Surrogate-model predictions

Compound & Symmetry & Case & Functional & Remark & Result \\
\hline
zircon-type ZrSiO$_4$ & - & Ga$_{\mathrm{i}}$ migration, q = +1 & surrogate r2SCAN & - & migration barrier 0.21 eV \\
HfZrO$_4$ & No. 7 & O vacancy next to Ca at the Zr position, atomically ordered alloy & surrogate HSE06 & shallow levels aren't counted & charge-state transition level (−2/−4) referenced to the VBM 5.39 eV \\
4H-SiC & - & F at the C position next to F at the C position & surrogate HSE06 & - & pair binding energy (F$_{\mathrm{C}}^{0}$ + F$_{\mathrm{C}}^{0}$ ⇌ (F$_{\mathrm{C}}$-F$_{\mathrm{C}}$)$^{0}$, positive if bound) 2.36 eV \\
α-quartz SiO$_2$ & - & S at the O position next to Be at the Si position & ML-HSE06 & - & pair binding energy (neutral pair from neutral constituents, positive if bound) 4.26 eV \\
zinc-blende SiGe & F-43m & Ga on Si's site next to Se on Ge's site, an ordered alloy & ML-predicted HSE06 & shallow levels aren't counted & charge-state transition level (+1/0) referenced to the VBM 1.04 eV \\
HfO2 & Pca21 & C migration by the vacancy mechanism, polar orthorhombic, on O's site, paired with a vacancy of O, charge +2 & ML-r2SCAN & - & migration barrier 1.38 eV \\
GaN & - & C interstitial next to Si at the Ga position & ML-predicted HSE06 & shallow levels aren't counted & charge-state transition level (+1/0) referenced to the VBM 2.32 eV \\
C & Fd-3m & interstitial Cr next to interstitial Li & estimated HSE06 & shallow levels aren't counted & charge-state transition level (0/−1) referenced to the VBM 4.89 eV \\
InP & - & H interstitial next to Ga at the In position & surrogate HSE06 & - & pair binding energy (Ga$_{\mathrm{In}}^{0}$ + H$_{\mathrm{i}}^{-1}$ ⇌ (Ga$_{\mathrm{In}}$-H$_{\mathrm{i}}$)$^{-1}$, positive if bound) 0.22 eV \\
rutile TiO2 & P42/mnm & Lu on Ti's site next to Si on Ti's site & ML-predicted HSE06 & shallow levels aren't counted & charge-state transition level (0/−1) referenced to the VBM 0.51 eV \\
wurtzite BeO & P63mc & Cl on O's site next to Se on O's site & ML-predicted HSE06 & - & pair binding energy (Cl$_{\mathrm{O}}^{+1}$ + Se$_{\mathrm{O}}^{+2}$ ⇌ (Cl$_{\mathrm{O}}$-Se$_{\mathrm{O}}$)$^{+3}$, positive if bound) -0.72 eV \\
zinc-blende ZnS & - & diffusion of Zn-site W via Zn vacancies, q = -1 & ML-r2SCAN & - & migration barrier 1.77 eV \\
hafnon (HfSiO$_4$) & - & Y at the Si position next to Fe at the Hf position & ML-estimated HSE06 & - & pair binding energy (E$_F$ at midgap, positive if bound) 0.17 eV \\
MgO & - & Sr at the Mg position next to Re at the Mg position & surrogate HSE06 & - & pair binding energy (Re$_{\mathrm{Mg}}^{+2}$ + Sr$_{\mathrm{Mg}}^{0}$ ⇌ (Re$_{\mathrm{Mg}}$-Sr$_{\mathrm{Mg}}$)$^{+2}$, positive if bound) 0.09 eV \\
bixbyite In2O3 & Ia-3 & Sn on In's site next to interstitial Cu & estimated HSE06 & - & pair binding energy (Sn$_{\mathrm{In}}^{+1}$ + Cu$_{\mathrm{i}}^{+1}$ ⇌ (Sn$_{\mathrm{In}}$-Cu$_{\mathrm{i}}$)$^{+2}$, positive if bound) -0.3 eV \\
theta-Al$_2$O$_3$ & - & Cu interstitial next to Nb at the Al position & ML-estimated HSE06 & - & pair binding energy (neutral pair from neutral constituents, positive if bound) 1.53 eV \\
2H-WS$_2$ & No. 194 & C interstitial next to F at the S position & ML-estimated HSE06 & - & pair binding energy (F$_{\mathrm{S}}^{0}$ + C$_{\mathrm{i}}^{0}$ ⇌ (F$_{\mathrm{S}}$-C$_{\mathrm{i}}$)$^{0}$, positive if bound) 1.72 eV \\
monoclinic Ga$_2$O$_3$ & - & Nb at the Ga position next to N at the O position & surrogate HSE06 & - & pair binding energy (N$_{\mathrm{O}}^{-1}$ + Nb$_{\mathrm{Ga}}^{+1}$ ⇌ (N$_{\mathrm{O}}$-Nb$_{\mathrm{Ga}}$)$^{0}$, positive if bound) 0.65 eV \\
monoclinic ZrO$_2$ & No. 14 & Hf at the Zr position next to Be at the Zr position & ML-predicted HSE06 & - & pair binding energy (Be$_{\mathrm{Zr}}^{+2}$ + Hf$_{\mathrm{Zr}}^{0}$ ⇌ (Be$_{\mathrm{Zr}}$-Hf$_{\mathrm{Zr}}$)$^{+2}$, positive if bound) 0.03 eV \\
α-SnO & - & F interstitial next to Ti at the Sn position & ML-predicted HSE06 & - & pair binding energy (neutral pair from neutral constituents, positive if bound) 0.27 eV \\
2H-MoS$_2$ & No. 194 & W at the Mo position next to Te at the S position & ML-predicted HSE06 & - & pair binding energy (neutral pair from neutral constituents, positive if bound) -0.04 eV \\
W & Im-3m & Se migration by the vacancy mechanism, bcc, on W's site, paired with a vacancy of W & ML-estimated r2SCAN & - & migration barrier 2.16 eV \\
quartz-type GeO$_2$ & - & Zr at the Ge position next to P at the O position & ML-estimated HSE06 & shallow levels aren't counted & charge-state transition level (+3/+2) referenced to the VBM 1.58 eV \\
CuAu-I ordered InGaAs$_2$ & - & Co interstitial next to the Cl interstitial, atomically ordered alloy & ML-estimated HSE06 & - & pair binding energy (Cl$_{\mathrm{i}}^{+1}$ + Co$_{\mathrm{i}}^{+1}$ ⇌ (Cl$_{\mathrm{i}}$-Co$_{\mathrm{i}}$)$^{+2}$, positive if bound) 0.2 eV \\